Surrogate-model predictions

Formula	Method	Remark	Work of separation [J/m²]
Fe3Al2Si4(001) (Cmcm) on a WTe2(001) (Pmn21) substrate	estimated r2SCAN+rVV10	-	1.43
P21/m TaSe3(10-1) on R-3m Bi2Se3(0001)	estimated r2SCAN+rVV10	this method failed a lab check: work of separation	0.21
ScGe(010) (Cmcm) on an AgInS2(110) (I-42d) substrate	estimated r2SCAN+rVV10	this method failed a lab check: work of separation	1.47
CuI(110) (F-43m) on a CdSiAs2(101) (I-42d) substrate	estimated r2SCAN+rVV10	-	0.38
Al6Ge5(11-20) (R-3c) on an YOF(01-12) (R-3m) substrate	estimated r2SCAN+rVV10	-	1.15
I-42d ZnSiAs2(100) on I-42m Ag2ZnSnS4(001)	estimated r2SCAN+rVV10	-	0.47
Im-3m Ta(110) on Im-3m Mo(100)	estimated r2SCAN+rVV10	-	4.95
Pt(111) (Fm-3m) on a Ge4As2Te7(0001) (R-3m) substrate	estimated r2SCAN+rVV10	this method failed a lab check: work of separation	1.69